Crystal  Space group  System  Functional  Remark  Result
Al3Sc (111) in contact with CaCO3 (10−14)  -  -  ML-r2SCAN+rVV10 with HSE06 band edges  -  n-type SBH 2.92 eV
Ag4ZnFe2HfO8  C2/m  -  ML-DFT-r2SCAN  -  heat of formation -1.47 eV atom⁻¹
melt-quenched amorphous Zr24.6B14.4O41.5N19.5  -  -  ML-DFT-r2SCAN  a learned potential made the glass  dielectric constant κ (static) 19.3
Pm-3m SrHg(100) on Pmc21 InGaN2(110) [wurtzite (10-10)]  -  -  ML-r2SCAN+rVV10 with HSE06 band edges  this method failed a lab check  n-type SBH 0.01 eV
Zr3Ru–a-Al2O3 interface  -  -  ML-DFT-r2SCAN  a learned potential made the glass; this method failed a lab check  effective work function 3.66 eV
Rb2Pd  #225  for T = 300 K  ML-DFT-r2SCAN  -  kL (no isotope scattering) 1.02 W/m-K
Zn2Hf4N3  #164  (10-10)-oriented surface  ML-DFT-r2SCAN  -  surface energy per unit area 1.75 J/m^2
bilayer CdSeO3(H2O)  -  -  ML-r2SCAN+rVV10  this method failed a lab check  interfacial work of separation 0.256 J/m^2
LaHoZn17  #6  -  ML-DFT-r2SCAN  -  free-carrier plasma frequency 3.98 eV
ScMo2Zn3  I4/mmm  -  ML-DFT-PBEsol  -  ρ(300 K) 25.7 uOhm cm
LiBe5POF12  #5  (001)-oriented surface  ML-r2SCAN+D3  -  surface energy per unit area 0.25 J/m^2
HfZr4Zn5  P4/mmm  -  ML-DFT-r2SCAN  -  bulk elastic modulus 117 GPa